# Values estimated by a neural network for real and hypothetical materials (not calculations)

* Ba6GaIn2 (space group P4_2/mnm): ML-r2SCAN ωp 1.51 eV
* Ir6NbTa (space group Fm-3m): ML-r2SCAN ωp 5.89 eV
* Ti2Zn3Zr (space group P4/mmm): ML-r2SCAN ωp 2.18 eV
* Hf18Mn5In3Re10 (space group Pmc21): ML-r2SCAN ωp 1.73 eV